formula  theory  remark  predicted Tauc-plot optical bandgap [eV]
amorphous Si81Ca19 oxynitride with 29% N  ML-r²SCAN with HSE06's shift  a learned potential made the glass; this method failed a lab check  5.54